Estimates for ideal, clean interfaces

Hf₃Al₃C₅ (0001)/AlP (111)A interface / ML-estimated r2SCAN+rVV10 (remark: this method failed a lab check: work of separation) / work of separation 1.66 J/m²